Estimates for ideal, clean interfaces

| crystal | theory | remark | work of separation [J/m²] |
|---|---|---|---|
| Ta$_{2}$C(0001) [P$\bar{3}$m1]/ZrB$_{12}$(100) [Fm$\bar{3}$m] stack | ML-predicted r²SCAN+rVV10 | - | 4.93 |
| CuTe(001) [Pmmn]/GeO$_{2}$(110) [P4$_{2}$/mnm] stack | ML-predicted r²SCAN+rVV10 | this method failed a lab check: work of separation | 0.33 |
| Cr$_{2}$AlC(10$\bar{1}$0) [P6$_{3}$/mmc]/SrTl(110) [Pm$\bar{3}$m] stack | ML-predicted r²SCAN+rVV10 | - | 1.49 |
| Pm-3m HfIr3(100) on I-4m2 KGa3(112) | ML-predicted r²SCAN+rVV10 | this method failed a lab check: work of separation | 3.7 |
| Ag(110) [Fm$\bar{3}$m]/ZnV$_{2}$O$_{6}$(001) [C2/m] stack | ML-predicted r²SCAN+rVV10 | this method failed a lab check: work of separation | 0.66 |
| Rh(111) on MgTiO3(10−14) (ilmenite structure) | ML-predicted r²SCAN+rVV10 | this method failed a lab check: a work of adhesion's change between two substrates | 1.2 |
| P63/mcm Zr5Si3(10-11) on Pm-3m MgAu(110) | ML-predicted r²SCAN+rVV10 | - | 2.26 |
| Nb$_{3}$Ge(111) [Pm$\bar{3}$n]/Au(111) [Fm$\bar{3}$m] stack | ML-predicted r²SCAN+rVV10 | - | 3.35 |
| La(0001) [P6$_{3}$/mmc]/Cu$_{3}$Sn(100) [Pmmn] stack | ML-predicted r²SCAN+rVV10 | - | 2.34 |
| Si(111) [Fd$\bar{3}$m]/CaWO$_{4}$(112) [I4$_{1}$/a] stack | ML-predicted r²SCAN+rVV10 | - | 1.17 |
| Xe(100) [Fm$\bar{3}$m]/Cu$_{2}$CdSiTe$_{4}$(001) [I$\bar{4}$2m] stack | ML-predicted r²SCAN+rVV10 | - | 0.2 |
| Pbcn MgTe2O5(001) on Fm-3m Xe(110) | ML-predicted r²SCAN+rVV10 | - | 0.17 |
| TaN(10$\bar{1}$1) [P$\bar{6}$2m]/YTaO$_{4}$(001) [P2/c] stack | ML-predicted r²SCAN+rVV10 | this method failed a lab check: work of separation | 1.91 |
| Tc(0001) [P6$_{3}$/mmc]/MgGeP$_{2}$(001) [I$\bar{4}$2d] stack | ML-predicted r²SCAN+rVV10 | this method failed a lab check: work of separation | 2.96 |
| Pm-3m VIr3(100) on Fm-3m Ni(111) | ML-predicted r²SCAN+rVV10 | - | 5.54 |
| WC(10$\bar{1}$0) [P$\bar{6}$m2]/Ti$_{2}$O(10$\bar{1}$0) [P$\bar{3}$m1] stack | ML-predicted r²SCAN+rVV10 | - | 6.1 |